Estimated by a model fitted to DFT

| Crystal | Case | Functional | Binding energy (energy cost of separating the pair) for (Ti_Zr-V_Si)^0 formed from Ti_Zr^0 + V_Si^0 [eV] |
|---|---|---|---|
| zircon (ZrSiO4) | V_Si–Ti_Zr complex | ML-predicted HSE | 0.47 |